Formula & Theory & n-SBH [eV] \\
\hline
W (110)–matlockite-structured LaOBr (001) interface & ML-r2SCAN+rVV10 with HSE06 band edges & 1.4 \\
Ag (001)–ZrO2-terminated cubic perovskite-structured BaZrO$_3$ (001) interface & ML-r2SCAN+rVV10 with HSE06 band edges & 1.6 \\
AgMg (110)–bixbyite-structured Sc$_2$O$_3$ (110) interface & ML-r2SCAN+rVV10 with HSE06 band edges & 1.7 \\
Au(111) on Sr-ended SrHfO3(101) (orthorhombic perovskite structure) & ML-r2SCAN+rVV10 with HSE06 band edges & 3.6 \\
Tl (0001)–ilmenite-structured MgTiO$_3$ (0001) interface & ML-r2SCAN+rVV10 with HSE06 band edges & 1.6 \\
Sc (0001)–Ti-terminated tetragonal perovskite-structured PbTiO$_3$ (100) interface & ML-r2SCAN+rVV10 with HSE06 band edges & 0.2 \\
Cu3Au(111) on Al2O3(11−20) (corundum structure) & ML-r2SCAN+rVV10 with HSE06 band edges & 3.4 \\
Ta (110)–trigonal boria-structured B$_2$O$_3$ (01$\bar{1}$1) interface & ML-r2SCAN+rVV10 with HSE06 band edges & 3.3 \\
Ni(111) on LaAlO3(10−10) (rhombohedral perovskite structure) & ML-r2SCAN+rVV10 with HSE06 band edges & 2.0 \\
Re(0001) on MgCO3(10−14) (calcite structure) & ML-r2SCAN+rVV10 with HSE06 band edges & 2.6 \\
Al (111)–X1 oxyorthosilicate-structured La$_2$SiO$_5$ (100) interface & ML-r2SCAN+rVV10 with HSE06 band edges & 1.9 \\
Al$_3$Sc (111)–TiO$_2$ (110) (rutile type) interface & ML-r2SCAN+rVV10 with HSE06 band edges & 0.3 \\
V (110)–fluorite-structured CdF$_2$ (110) interface & ML-r2SCAN+rVV10 with HSE06 band edges & -0.1 \\
Au (111)–Zr-terminated orthorhombic perovskite-structured CaZrO$_3$ (010) interface & ML-r2SCAN+rVV10 with HSE06 band edges & 3.0 \\
Au (001)–rock salt-structured CaO (001) interface & ML-r2SCAN+rVV10 with HSE06 band edges & 3.4 \\
Ta (110)–β-NaFeO2-structured LiGaO$_2$ (100) interface & ML-r2SCAN+rVV10 with HSE06 band edges & 0.9 \\
Cu (001)–Sr-terminated orthorhombic perovskite-structured SrZrO$_3$ (010) interface & ML-r2SCAN+rVV10 with HSE06 band edges & 1.9 \\
Pb (111)–fluorite-structured BaF$_2$ (110) interface & ML-r2SCAN+rVV10 with HSE06 band edges & 3.8 \\
Zn (0001)–In$_2$O$_3$ (0001) (corundum type) interface & ML-r2SCAN+rVV10 with HSE06 band edges & -0.4 \\
TiAl(101) on SnO2-ended BaSnO3(001) (cubic perovskite structure) & ML-r2SCAN+rVV10 with HSE06 band edges & -0.7 \\
Pd (111)–berlinite-structured GaPO$_4$ (01$\bar{1}$2) interface & ML-r2SCAN+rVV10 with HSE06 band edges & 2.9 \\
Ce(001) on ZrO2(110) (polar orthorhombic hafnia structure) & ML-r2SCAN+rVV10 with HSE06 band edges & 1.1 \\
Pb (111)–olivine-structured Mg$_2$SiO$_4$ (100) interface & ML-r2SCAN+rVV10 with HSE06 band edges & 3.4 \\
Au (111)–rock salt-structured KCl (110) interface & ML-r2SCAN+rVV10 with HSE06 band edges & 3.6 \\